| Crystal | Symmetry | System | Theory | Remark | Result |
|---|---|---|---|---|---|
| non-crystalline Si₂₆.₂Hf₁₁.₂O₃₈.₂N₂₄.₄ | - | - | ML-r2SCAN+rVV10 | a learned potential made the glass | energy of formation -2.35 eV atom⁻¹ |
| fcc aluminum | - | barium dissolved at low concentration | ML-r2SCAN | - | E_sol relative to the pure solute element 3.25 eV |
| MgGa₂GeO₆ | R3̄m | Ge–Mg antisite pair, charge: 0 | ML-r2SCAN | - | formation energy of a close antisite pair 1.53 eV |
| InBr | P213 | In and Br on each other's sites, charge: 0 | ML-r2SCAN | - | formation energy of a close antisite pair 1.98 eV |
| ordered Ga₀.₅Al₀.₅Sb | R3m | Zn_Ga center, growth conditions most conducive to defect formation | ML-r2SCAN+rVV10 with HSE06 band edges | further charges may be stable | defect formation energy E^f for a mid-gap Fermi level -0.06 eV |
| Ag₂MgGeS₄ | I4̄ | Hᵢ center, growth conditions most conducive to defect formation | ML-r2SCAN with HSE06 band edges | further charges may be stable | defect formation energy E^f for a mid-gap Fermi level 1.36 eV |
| NaMnAsO₄ | Pnma | - | ML-r2SCAN+U | - | incompressibility 83 GPa |
| Sn₂TiO₄ | Pnma | Oᵢ center | ML-HSE06 | further charges may be stable | E(0/−) - E_VBM 0.99 eV |
| Ba₅Cu₆Sn | R3m | - | ML-r2SCAN | - | heat of formation -0.10 eV atom⁻¹ |
| amorphous Co67Al33 oxide | - | - | an ML model of a learned potential | - | mass density (ρ) 3.75 g/cm³ |
| CaWO₄(001)/Mg(0001) interface | - | - | ML-r2SCAN+rVV10 | this method failed a lab check | ideal work of separation (W_sep) 0.57 J/m^2 |
| largely disordered HfPt in contact with a-Al₂O₃ | - | - | ML-r2SCAN | a learned potential made the glass | work of adhesion Wad for rigid separation 3.83 J/m^2 |
| CdIn₂TeO₃ | P1 | - | ML-HSE06 | - | estimated band-gap energy 0.87 eV |
| Ti₂NbC₂ | C2/c | (111̄) surface plane | ML-r2SCAN | - | work function 3.42 eV |
| ordered BeSiAs₀.₅P₁.₅ | C2 | N_P center | ML-HSE06 | further charges may be stable | E(0/−) - E_VBM 1.87 eV |
| amorphous SiO2/HfO2 with an oxide layer of 50% Li and 50% Y | - | - | ML-r2SCAN | a learned potential made the glass; this method failed a lab check; the HfO2 is largely crystalline | threshold-voltage change (ΔVTH) -0.668 V |